Estimated by a model fitted to DFT

La2O3 (P-3m1), diffusing Te interstitials in charge state 0, hexagonal by ML-estimated r2SCAN → rate-limiting migration barrier 0.72 eV
corundum (Al2O3), complex of Cl substituting for O and a Cu atom at an interstitial site by estimated HSE06 → charge-conserving binding energy for Cl_O(+1) + Cu_i(-1) → Cl_O–Cu_i(0) 1.28 eV
monoclinic HfO2, Be_Hf-P_Hf pair by ML-estimated HSE06 → binding energy (positive if they attract) (Be_Hf(+2) + P_Hf(+1) → Be_Hf–P_Hf(+3)) 0.82 eV
LaAlO3, Ca in interstitial configuration with charge +2, rhombohedral by ML-estimated r2SCAN → migration barrier 1.42 eV
cubic InP (F-43m), substitutional C on the P site next to the Ga_P substitutional defect by estimated HSE06 (remark: shallow levels aren't counted) → transition level above valence band (-1/-2) 1.16 eV
fluorite CeO2, nearest-neighbour pair of a single Al atom replacing Ce and Y at a site normally held by Ce by surrogate HSE06 → fixed-charge binding energy for Al_Ce(-1) + Y_Ce(-1) → Al_Ce–Y_Ce(-2) 0.19 eV
wurtzite GaN (P63mc), one Ba atom in place of a host Ga atom adjacent to the V_N defect by ML-predicted HSE06 → binding energy (positive if they attract) (Fermi level at the conduction band's bottom) 2 eV
β-Ga2O3, complex of Ba on the Ga site and a Li interstitial by estimated HSE06 (remark: shallow levels aren't counted) → thermodynamic charge transition level (+1/0) from the valence band 0.95 eV
In2O3 (Ia-3), Co_i, q = 0, bixbyite by ML-estimated r2SCAN → migration energy 0.73 eV
wurtzite ZnO (P63mc), nearest-neighbour configuration of substitutional Cu on the Zn site and Ge on the Zn sublattice by estimated HSE06 → neutral complex dissociation energy 0.62 eV
rock-salt MgO, C_Mg-F_O complex by estimated HSE06 (remark: shallow levels aren't counted) → thermodynamic charge transition level (-2/-3) from the valence band 6.48 eV
zircon, ZrSiO4, one Sn atom in place of a host Si atom adjacent to Cl at a site normally held by O by ML-estimated HSE06 → fixed-charge binding energy for Cl_O(+1) + Sn_Si(0) → Cl_O–Sn_Si(+1) 0.3 eV
SiC (P63mc), N_int^-3, 4H by ML-estimated r2SCAN → migration barrier 2.47 eV
ZnSe (F-43m), As_i^+3, zinc-blende by surrogate HSE06 → hopping barrier for long-range diffusion 1.04 eV
monoclinic ZrO2, complex of Ag at a Zr site and Ta in place of one Zr atom by ML-predicted HSE06 (remark: shallow levels aren't counted) → -2/-3 level relative to the VBM 5.15 eV
2H-AlN, Fe_Al-Ti_Al pair by ML-HSE06 → defect-pair binding energy for Fe_Al(-1) + Ti_Al(0) → Fe_Al–Ti_Al(-1) 0.35 eV
β-Si3N4, Re_Si substitution paired with an iron atom at an interstitial site by surrogate HSE06 (remark: shallow levels aren't counted) → location of ε(+2/+1) above the valence band edge 1.7 eV
bixbyite Sc2O3, interstitial Pt atom, q = 0 by ML-estimated HSE06 → long-range migration barrier 1.52 eV
Ge (Fd-3m), +1 state of Au in interstitial configuration, diamond-cubic by ML-predicted r2SCAN → hopping barrier for long-range diffusion 0.17 eV
α-SnO (P4/nmm), N on O's site next to interstitial vanadium (V, which isn't a vacancy) by ML-predicted HSE06 hybrid DFT → E_bind (p-type limit, E_F = E_v, positive if bound) 1.18 eV
c-Si, nearest-neighbour configuration of Pt occupying one Si site and substitutional Au on the Si site by ML-estimated HSE06 (remark: shallow levels aren't counted) → position of the +1/0 level above the VBM 0.31 eV
quartz (SiO2) (P3221), Na_i defect next to Nb at a site normally held by Si by ML-estimated HSE06 → binding energy when E_F lies at the conduction band's bottom 0.47 eV
ZnS (F-43m), iodine migration by the interstitial mechanism, zinc-blende, charge -1 by ML-estimated r2SCAN → migration enthalpy 0.65 eV
AlAs (F-43m), S migration by the vacancy mechanism, zinc-blende, on As's site, paired with a vacancy of As, charge -1 by estimated r2SCAN → migration barrier 2.6 eV
C-type Y2O3, F replacing an O atom beside B replacing an Y atom by ML-HSE06 → stabilization energy of the pair in B_Y(+1) + F_O(+1) → B_Y–F_O(+2) 0.52 eV
C (Fd-3m), S on C's site next to interstitial Li by surrogate HSE06 → binding energy with pair and constituents neutral 2.78 eV
fluorite CaF2, Mg at a site normally held by Ca next to interstitial Ca by ML-estimated HSE06 → binding energy for all-neutral constituents 1.21 eV
anatase TiO2 (I41/amd), C in place of one O atom next to a Cr interstitial by estimated HSE06 (remark: shallow levels aren't counted) → +8/+6 level, VBM-referenced 2.12 eV
bcc Ta, F on Ta moving with a neighbouring V_Ta by ML-r2SCAN → long-range migration barrier 1.12 eV
CuAu-I ordered InGaAs2 (P-4m2), nearest-neighbor pair of the arsenic vacancy and substitutional iron on the gallium sublattice, an ordered alloy by ML-HSE06 → fixed-charge binding energy for Fe_Ga(-1) + v_As(+1) → Fe_Ga–v_As(0) 0.79 eV
SnO2 (P42/mnm), +5 state of the Nb interstitial, rutile by ML-predicted HSE06 → activation energy for migration 1.18 eV
crystalline InGaZnO4, with Ga and Zn ordered in rows, Ge replacing a Ga atom next to W on the In site by estimated HSE06 → binding energy of the pair in charge state +2 -0.34 eV